Estimates for ideal, clean interfaces

Compound  Functional  Remark  Work of separation [J/m2]
Im3̄m W (110) with a Cmcm FeAl₆ (100) overlayer  ML-r2SCAN+rVV10  -  4.24
Pmmn Cu3Al(001) on P63/mmc Re(10-11)  ML-r2SCAN+rVV10  -  4.3
Cc Cu₂SiSe₃ (010) with a Cc Cu₂GeSe₃ (010) overlayer  ML-r2SCAN+rVV10  -  1.08
P6/mmm YbSi₂ (101̄1) with a Pm3̄m TmMg (110) overlayer  ML-r2SCAN+rVV10  -  2.19
P4₁32 Ta₃Al₂C (100) with a P4/nmm InBi (001) overlayer  ML-r2SCAN+rVV10  -  2.15
Fd3̄m PrMg₂ (110) with a Pm3̄m Sr₃SnO (100) overlayer  ML-r2SCAN+rVV10  -  1.43
Cmcm TaB (111) with a Fm3̄m Al (100) overlayer  ML-r2SCAN+rVV10  -  3.56
Pmmn Ag₃Sn (001) with a P6₃/mmc Mg (101̄0) overlayer  ML-r2SCAN+rVV10  -  1.51
P6₃mc MoN (112̄0) with a Pm3̄m ThRh₃ (111) overlayer  ML-r2SCAN+rVV10  -  4.13
Fm-3m RbBr(100) on Pca21 ZrO2(100)  ML-r2SCAN+rVV10  -  0.54
Pm-3m ScRh3(100) on I-42m Cu2CdGeTe4(001)  ML-r2SCAN+rVV10  this method failed a lab check: work of separation  2.66
R3̄m KLaTe₂ (0001) with a Pnnm Bi₂O₂S (021) overlayer  ML-r2SCAN+rVV10  -  0.36